Predictions of a model fitted to DFT for possibly hypothetical materials:

We ran ML-HSE06 on Sr2InAsO6 [I4/m] and found that its ε_∞ is 3.8.
When YCuMgO3 [P21/c] is calculated with ML-HSE06, on the structure from r²SCAN, the ion-clamped dielectric constant from the HSE06 hybrid functional is 4.0.
When ZnSeF6 [P-1] is calculated with ML-r²SCAN, the optical dielectric constant calculated with r2SCAN is 2.7.
When K7Na30ICl36 [Ima2] is calculated with ML-r²SCAN, the optical dielectric constant calculated with r2SCAN is 2.3.
We ran ML-r²SCAN on Rb3NbOS3 [F-43m] and found that its optical dielectric constant calculated with r2SCAN is 3.2.
When Rb3Na2CuP2 [P63/mmc] is calculated with ML-r²SCAN and r²SCAN+rVV10, the ε_∞ is 5.8.
We ran ML-HSE06 on Ba4Mn3O7(BO3) [Pm] and found that its ε_∞ is 4.1.
We ran ML-r²SCAN on TmLi2PSe4 [I-42m] and found that its optical dielectric constant calculated with r2SCAN is 7.7.
When H26PtC26N8O4 [P-1] is calculated with ML-HSE06, the ε_∞ is 3.0.
We ran ML-r²SCAN on Ti2(CN2)N2 [C2/m] and found that its optical dielectric constant calculated with r2SCAN is 9.
When BaMg2F6 [P-31m] is calculated with ML-HSE06, the ε_∞ is 1.9.
We ran ML-r²SCAN on YGa2N3 [P-3m1] and found that its optical dielectric constant calculated with r2SCAN is 7.4.
We ran ML-r²SCAN+U and HSE06 on alpha-Mn2GeO4 and found that its ε_∞ is 3.5.
When TaCu3Po4 [P-43m] is calculated with ML-r²SCAN, the optical dielectric constant calculated with r2SCAN is 10.
When Cs3In2AlTe6 [I4/mcm] is calculated with ML-r²SCAN, the optical dielectric constant calculated with r2SCAN is 5.8.
We ran ML-r²SCAN on ZrIrBi [F-43m] and found that its ε_∞ is 18.
When C17H15ClO2 [P21] is calculated with ML-HSE06, the ε_∞ is 2.9.
We ran ML-r²SCAN on La2HgO4 [P-3m1] and found that its optical dielectric constant calculated with r2SCAN is 4.1.
When Cs2B2S7 [C2/c] is calculated with ML-r²SCAN, the optical dielectric constant calculated with r2SCAN is 3.7.
When Zn2SbN3 [Cc] is calculated with ML-r²SCAN, the optical dielectric constant calculated with r2SCAN is 7.7.
We ran ML-r²SCAN on AgZnRhF6 [P-31c] and found that its ε_∞ is 2.9.
When MgMnTi2O6 [R3] is calculated with ML-HSE06, the ε_∞ is 4.7.
We ran ML-r²SCAN on B10O9N4 [Amm2] and found that its ε_∞ is 2.6.
We ran ML-r²SCAN on HgBe3S4 [P-43m] and found that its optical dielectric constant calculated with r2SCAN is 5.8.
We ran ML-HSE06 on CeBr2Cl6 [C2/c] and found that its ε_∞ is 3.8.
We ran ML-r²SCANh on AgZnInSe3 [C2221] and found that its ε_∞ is 6.8.
We ran ML-HSE06 on BaCa3TiN4 [Cm] and found that its ε_∞ is 5.5.
We ran ML-r²SCAN on AcYHfO5 [C2/c] and found that its optical dielectric constant calculated with r2SCAN is 3.9.
We ran ML-r²SCAN on LiBaPO4 [P63] and found that its optical dielectric constant calculated with r2SCAN is 2.7.
When K2RbCeCl6 [Fm-3m] is calculated with ML-HSE06, the ε_∞ is 2.3.
We ran ML-r²SCAN on Na3Tl3MoPbW2O14 [P-1] and found that its optical dielectric constant calculated with r2SCAN is 3.9.
We ran ML-HSE06 on Ca4SbBr5 [I41/amd] and found that its ε_∞ is 3.9.